Formula, Space group, Case, Method, Remark, Result
tetragonal Pt₉CuGa₂ intermetallic, #123, -, ML-r²SCAN, -, elastic shear modulus 74 GPa
orthorhombic YTa intermetallic, #51, -, ML-r²SCAN, -, elastic shear modulus 34.4 GPa
Y2Re2SeS6, P1, -, ML-HSE06+D3, -, optical permittivity ε_opt 8.4
rhombohedral Ca₃Zn₄ intermetallic, #148, (101̄1) slab, ML-r²SCAN, -, workfunction 2.77 eV
amorphous Si96Sr4 oxide, -, -, ML-r²SCAN, a learned potential made the glass, formation energy -2.94 eV/atom
β-AlGaO3/β-Al0.5In0.25Ga1.25O3 on β-In0.25Ga1.75O3(010), -, -, an ML model of a dielectric-dependent hybrid + SOC, this method failed a lab check, conduction band lineup (β-Al₀.₅In₀.₂₅Ga₁.₂₅O₃ measured from β-AlGaO₃) -0.78 eV
monoclinic MgSiAsP, #9, "vacant Mg site (Va_Mg), growth conditions giving the lowest defect formation energy", ML-r2SCAN with HSE06 band edges, further charges may be stable, midgap formation energy 2.15 eV
AlAs0.6875P0.3125/Zn0.4375Cd0.1875Mg0.375S on In0.375Ga0.625As(001), -, -, ML-HSE06 + SOC, this method failed a lab check, valence band lineup (AlAs₀.₆₈₇₅P₀.₃₁₂₅ measured from Zn₀.₄₃₇₅Cd₀.₁₈₇₅Mg₀.₃₇₅S) 1.25 eV
interface between Fe(110) and SnO₂(100), -, -, ML-r2SCAN+rVV10 with HSE06 band edges, -, electron injection barrier -0.39 eV
orthorhombic Y₄NbAl₁₆W intermetallic, #25, -, ML-r²SCAN, -, plasma energy 2.98 eV
glassy Ge₀.₅₅Ga₀.₃₄S₀.₁₁, -, -, ML-r2SCAN+rVV10, a learned potential made the glass, Young's modulus (Y) 88 GPa
Ru2Pd3, R-3m, (01-12) surface, ML-r²SCAN, -, workfunction 4.97 eV
cubic strontium titanium tantalum nitride (Sr₂TiTaN₄), #225, -, ML-r²SCAN, -, elastic shear modulus 119 GPa
KTlWS4, P21/m, "(401) surface, from the bulk band edges", ML-r2SCAN+rVV10, -, valence band maximum below the vacuum level 5.77 eV
triclinic MnSi₁₁As₉S₁₁, #1, for T = 300 K, ML-r2SCAN+rVV10, -, κ_lat without phonon-isotope scattering 6.4 W/mK
CdZn3Se4, Amm2, at 300 K, ML-r2SCAN+rVV10, -, κ_lat without phonon-isotope scattering 7.6 W/mK
tetragonal yttrium copper aluminum silicide (YCuAl₂Si), #107, -, ML-r²SCAN, -, plasma energy 4.07 eV
InGaAs (In content 25%)/In₀.₅Ga₀.₅As₀.₈₁₂₅P₀.₁₈₇₅ interface grown on In₀.₆₂₅Al₀.₃₇₅As(001), -, -, ML-HSE06 + SOC, this method failed a lab check, conduction band lineup (In₀.₅Ga₀.₅As₀.₈₁₂₅P₀.₁₈₇₅ measured from In₀.₂₅Ga₀.₇₅As) 0.06 eV
hexagonal barium tantalum oxide (Ba₄Ta₂O₉), #176, vacant O site (Va_O), ML-DD-RSH-CAM, further charges may be stable, (+1/0) CTL above the VBM 5.02 eV
glassy Te₀.₃₆S₀.₂₆Sb₀.₂₂Ag₀.₁₆, -, -, ML-r2SCAN+rVV10, a learned potential made the glass, density 5.64 g/cm3
Al2Si2O7, C2/c, -, ML-r²SCAN, -, "Tr(κL)/3 of the isotopically pure material at 300 K (BTE, r2SCAN functional) 21.7 W/mK"
bilayer CrAs₂S₇, -, -, ML-r2SCAN+rVV10, this method failed a lab check, ideal work of separation 0.240 J/m2
Mg2CoNiF8, P-1, -, ML-r²SCAN, -, elastic shear modulus 43.2 GPa
monoclinic BaNiIn intermetallic, #12, (401̄) slab, ML-r²SCAN, -, specific surface energy 0.55 J/m2